Surrogate-model predictions

At the ML-estimated r2SCAN level, the +2 state of the Sr_Si-V_Si pair in 4H-SiC shows a migration enthalpy of 5.03 eV.
According to ML-HSE06, Lu at a site normally held by Al paired with the H interstitial at nearest-neighbour distance in α-Al2O3 has a binding energy at E_F = the conduction band's bottom of 0.57 eV.